CrInMo2O8 in C2/c / ML-DFT-r2SCAN / r2SCAN gap without the coupling 0.94 eV
CsTeF5 in Pnma / ML-DFT-r2SCAN / r2SCAN gap without the coupling 5.73 eV
Ca12H16FNaO4 in P-1 / ML-DFT-r2SCAN / r2SCAN gap without the coupling 3.91 eV
Sr3SnRhSeN4 in C2/c / ML-DFT-r2SCAN / r2SCAN gap without the coupling 0.34 eV
CaLa2Al2Ag3P15 in C2/m / ML-DFT-r2SCAN / r2SCAN gap without the coupling 0.67 eV
KTlSO4 in Cmcm / ML-DFT-r2SCAN / r2SCAN gap without the coupling 4.22 eV
Rb2CsNbTe4 in I-42m / ML-DFT-r2SCAN / r2SCAN gap without the coupling 1.36 eV
Se15H9ClMnMo3O3 in P-1 / ML-DFT-r2SCAN / r2SCAN gap without the coupling 1.14 eV
C4H12Si in Pnma / ML-DFT-r2SCAN / r2SCAN gap without the coupling 6.38 eV
Ga13H13Cl5O in P-1 / ML-DFT-r2SCAN / r2SCAN gap without the coupling 1.81 eV
CaNb2Al2Cd3O12 in P4mm / ML-DFT-r2SCAN / r2SCAN gap without the coupling 2.50 eV
Cd4V2O9 in P21 / ML-DFT-r2SCAN / r2SCAN gap without the coupling 2.66 eV
Ag3V5O14 in P31m / ML-DFT-r2SCAN / r2SCAN gap without the coupling 1.17 eV
SrBi2GeO6 in P42 / ML-DFT-r2SCAN / r2SCAN gap without the coupling 2.97 eV
Rb2LaBiTe4 in P2/m / ML-DFT-r2SCAN / r2SCAN gap without the coupling 1.87 eV
MgGa2SnN4 in Pc / ML-DFT-r2SCAN / r2SCAN gap without the coupling 1.80 eV
LiV3O6(SO3)2 in P-1 / ML-DFT-r2SCAN / r2SCAN gap without the coupling 0.92 eV
LuScO3 in Pna21 / ML-DFT-r2SCAN / r2SCAN gap without the coupling 4.93 eV
B3CuO2S3 in Pnma / ML-DFT-r2SCAN / r2SCAN gap without the coupling 2.12 eV
Sr3CrN3 in Cmcm / ML-DFT-r2SCAN / r2SCAN gap without the coupling 0.45 eV
Rb2NaNbO4 in I-42m / ML-DFT-r2SCAN / r2SCAN gap without the coupling 4.76 eV
AlTe in P63/mmc / ML-DFT-r2SCAN / r2SCAN gap without the coupling 1.05 eV
Cs2SnSe4 in C2/m / ML-DFT-r2SCAN / r2SCAN gap without the coupling 1.87 eV
K2Ge3Te2 in C2/m / ML-DFT-r2SCAN / r2SCAN gap without the coupling 0.59 eV
PbSc(SeO3)2Cl in Cmc21 / ML-DFT-r2SCAN / r2SCAN gap without the coupling 4.06 eV
FrGaH4 in I41/amd / ML-DFT-r2SCAN / r2SCAN gap without the coupling 5.10 eV
CsCu2O3 in R-3m / ML-DFT-r2SCAN / r2SCAN gap without the coupling 0.51 eV
C30H26F8N4O2 in P-1 / ML-DFT-r2SCAN / r2SCAN gap without the coupling 3.19 eV
K3Na2Te5F25 in P21/c / ML-DFT-r2SCAN / r2SCAN gap without the coupling 5.50 eV
LiCdGaF6 in P-31c / ML-DFT-r2SCAN / r2SCAN gap without the coupling 5.36 eV
B20H34P4O4S2 in P-1 / ML-DFT-r2SCAN / r2SCAN gap without the coupling 4.11 eV
RbScSe2 in R-3m / ML-DFT-r2SCAN / r2SCAN gap without the coupling 1.74 eV